A fitted model's guesses for possibly hypothetical materials (not first-principles results):

With ML-r²SCAN, we obtain for BiLaMgSe4 (P3, No. 143) an energy of formation of -1.36 eV/atom. With ML-r2SCAN+rVV10, we obtain for LiTe (Pnnm, No. 58) (T = 300 K) an isotopically pure lattice thermal conductivity of 1.52 W/(m K). With ML-r2SCAN+rVV10, we obtain for Ac4Np3US12 (P-1) a mean electron mass of 1.06 m_e. With ML-r2SCAN+rVV10, we obtain for an isolated Al impurity in elemental antimony (R-3m, No. 166) a heat of solution from its element of 0.34 eV. With ML-r²SCAN, we obtain for amorphous SiO2/HfO2 with an oxide layer of 75% Ge and 25% Sm (remark: a learned potential made the glass; this method failed a lab check; the HfO2 is largely crystalline) a threshold shift of -0.169 V. Calculations on SSr4Te3 (P2/c, No. 13) with ML-HSE06 yield an electronic permittivity of 5.07. Calculations on dipotassium selenate (C2/m, No. 12) with ML-r²SCAN yield a static permittivity of 6.21. Calculations on YNi3 on top of InAlAs2(001) with ML-r²SCAN yield an interface energy of -0.26 J/m². Calculations on Sc2Ni2GaAs (I-42d) with ML-HSE06 yield a predicted band gap of 0.00 eV. Calculations on bilayer BaS with ML-r2SCAN+rVV10 (remark: this method failed a lab check) yield a work of separation of 0.309 J/m². With ML-r2SCAN+rVV10, we obtain for amorphous Te0.67Ti0.26Ge0.04Y0.03O1.98 (remark: a learned potential made the glass) a formation energy of -1.75 eV/atom. With ML-r2SCAN+rVV10, we obtain for AsAuRb2S7Se9Sn12 (P21/m, No. 11) a predicted band gap of 0.69 eV. Calculations on YZn3 on top of F-terminated diamond(110) with ML-r2SCAN with HSE06 band edges (remark: this method failed a lab check) yield an electron barrier of 0.50 eV. Calculations on Ba2EuO6Pa (P21/c, No. 14) with ML-r²SCAN yield a mean electron mass of 21.5 m_e. Calculations on the interface of Al0.6875Ga0.3125Sb with In0.1875Al0.0625Ga0.75As0.5Sb0.5 (substrate: InP(110)) with ML-HSE06 + SOC (remark: this method failed a lab check) yield an electron barrier from the first layer into the second of -0.27 eV. With an ML model of a learned potential, we obtain for amorphous Ge0.06Si0.07Se0.87 a density of 3.84 g/cm³. With ML-r2SCAN with HSE06 band edges, we obtain for an Al-on-Zn substitution in zinc monoselenide (F-43m, No. 216) (remark: further charges may be stable) a transition level above valence band (+1/0) of 2.40 eV. With ML-r²SCAN, we obtain for amorphous Zn0.4Cu0.27Zr0.21Si0.12 (remark: a learned potential made the glass) a density of 7.19 g/cm³. Calculations on Al2V (I4/mmm, No. 139) with ML-r²SCAN yield a predicted band gap of 0.00 eV. With ML-r²SCAN, we obtain for amorphous As12O68Te20 (remark: a learned potential made the glass) a static dielectric constant of 18.0. Calculations on ZrB12(110) deposited on AlGa3N4(010) [wurtzite (11-20)] with ML-r2SCAN+rVV10 (remark: this method failed a lab check) yield a work of separation of 2.77 J/m². Calculations on GeSrTe2 (R-3m, No. 166) with ML-r²SCAN yield a hole mass of 0.73 m_e. With ML-r2SCAN+rVV10, we obtain for amorphous Nb0.57Y0.43O2.07 (remark: a learned potential made the glass) a density of 4.99 g/cm³. Calculations on the (111) facet of H8Sc2Sn2Ta2Zr (P4/mmm, No. 123) with ML-r²SCAN yield a surface energy of 0.92 J/m2. Calculations on HfIr2Sr2Zn (P4/mmm, No. 123) with ML-r²SCAN yield a phonon-limited resistivity at 300 K of 24.6 μΩ cm. Calculations on Au2PPd6 (Fm-3m, No. 225) with ML-r²SCAN yield a plasma frequency of 4.39 eV. Calculations on bilayer WSe2 with ML-r2SCAN+rVV10 (remark: this method failed a lab check) yield a work of separation of 0.350 J/m². Calculations on amorphous Si0.39Al0.31B0.3O1.69 with ML-r²SCAN (remark: a learned potential made the glass) yield a static dielectric constant of 4.59. With ML-r2SCAN+rVV10, we obtain for PbS3Te (R3m, No. 160) a bulk modulus of 30.2 GPa. With ML-r²SCAN, we obtain for FeIn2Mn (Pmmm, No. 47) a shear modulus of 45.0 GPa. With ML-r²SCAN, we obtain for Ba9Si3N10 (Aea2) a predicted band gap of 1.29 eV. Calculations on Ru2B3 on β-Ga2O3(001) with ML-r2SCAN with HSE06 band edges (remark: this method failed a lab check) yield an electron barrier of 0.42 eV.